LaY5Co6Os2 (space group Fm-3m) / ML-DFT (PBEsol) / intrinsic resistivity at 300 K 72 μΩ cm